# Estimates from a network trained on simulations for known or invented materials

| Crystal | Theory | Remark | Work of adhesion (W<sub>ad</sub>) [J m⁻²] |
|---|---|---|---|
| bilayer CoPS4 | ML-r²SCAN+rVV10 | this method failed a lab check | 0.26 |